# ML estimates for possibly hypothetical materials (not simulated directly)

ML-r2SCAN+rVV10 run on InFeSnF6 (Cm, #8) (remark: without LO-TO splitting) finished: highest phonon wavenumber at q = 0 (without LO–TO splitting) = 482 cm⁻¹
ML-r2SCAN+rVV10 run on LiTaN2 (Cmcm, #63) (remark: without LO-TO splitting) finished: highest phonon wavenumber at q = 0 (without LO–TO splitting) = 855 cm⁻¹
ML-r2SCAN meta-GGA run on Ga2SiSe (I-42d, #122) (remark: without LO-TO splitting) finished: highest phonon wavenumber at q = 0 (without LO–TO splitting) = 407 cm⁻¹
ML-r2SCAN+rVV10 run on Sc2MgSe4 (Fd-3m, #227) (remark: without LO-TO splitting) finished: highest phonon wavenumber at q = 0 (without LO–TO splitting) = 318 cm⁻¹
ML-r2SCANh run on ZrSn3O8 (P2) (remark: without LO-TO splitting) finished: highest phonon wavenumber at q = 0 (without LO–TO splitting) = 766 cm⁻¹
ML-HSEsol run on InBrCl2 (P42/mnm, #136) (remark: without LO-TO splitting) finished: highest phonon wavenumber at q = 0 (without LO–TO splitting) = 298 cm⁻¹
ML-r2SCANh run on LiCaNb3O6 (P-6c2) (remark: without LO-TO splitting) finished: highest phonon wavenumber at q = 0 (without LO–TO splitting) = 728 cm⁻¹
ML-r2SCAN+rVV10 run on C4H12BKO12Ba (P1, #1) (remark: without LO-TO splitting) finished: highest phonon wavenumber at q = 0 (without LO–TO splitting) = 3687 cm⁻¹
ML-r2SCAN+U run on ZnIn2AsO6 (P1, #1) (remark: without LO-TO splitting) finished: highest phonon wavenumber at q = 0 (without LO–TO splitting) = 663 cm⁻¹
ML-HSE06 hybrid DFT run on SrSiAs2 (I-42d, #122) (remark: without LO-TO splitting) finished: highest phonon wavenumber at q = 0 (without LO–TO splitting) = 410 cm⁻¹
ML-r2SCAN+rVV10 run on Rb2ScInCo3S7 (Cc, #9) (remark: without LO-TO splitting) finished: highest phonon wavenumber at q = 0 (without LO–TO splitting) = 375 cm⁻¹
ML-r2SCAN+U run on sodium chromium oxide (R-3m, #166) (remark: without LO-TO splitting) finished: highest phonon wavenumber at q = 0 (without LO–TO splitting) = 583 cm⁻¹